1. RbAlVF6 (space group Imma): ML-r2SCAN+U Debye temperature θD from the average phonon frequency 570 K